Surrogate-model predictions

Within ML-r²SCAN+rVV10, InTe(100)/CdSiAs$_{2}$(101) (remark: this method failed a lab check: work of separation) is found to have a work of separation per unit area of 0.33 J/m^2.
rhombohedral InSe(0001)/B(11$\bar{2}$0) was studied in ML-r²SCAN+rVV10, where its work of separation per unit area equals 1.34 J/m^2.
Ta$_{3}$N$_{5}$(001)/Y$_{3}$GaO$_{6}$(110) was studied in ML-r²SCAN+rVV10, where its work of separation per unit area equals 1.67 J/m^2.
the Zn(0001)/Li-terminated LiAlO$_{2}$(101) (γ-LiAlO2 type) interface was studied in ML-r²SCAN+rVV10 (remark: this method failed a lab check: a work of adhesion's change between two substrates), where its interface separation energy equals 0.6 J/m^2.
Pt(110)/Ge(100) was studied in ML-r²SCAN+rVV10 (remark: this method failed a lab check: work of separation), where its work of separation per unit area equals 4.43 J/m^2.
Within ML-r²SCAN+rVV10, BaMg$_{2}$P$_{2}$(10$\bar{1}$1)/Bi$_{2}$O$_{2}$Se(112) is found to have a work of separation per unit area of 0.88 J/m^2.
Within ML-r²SCAN+rVV10, NiTe$_{2}$(0001)/KErTe$_{2}$(10$\bar{1}$1) (remark: this method failed a lab check: work of separation) is found to have a work of separation per unit area of 0.28 J/m^2.
ilmenite-type CaSnO$_{3}$(01$\bar{1}$2)/V$_{2}$Se$_{9}$(110) was studied in ML-r²SCAN+rVV10, where its work of separation per unit area equals 0.97 J/m^2.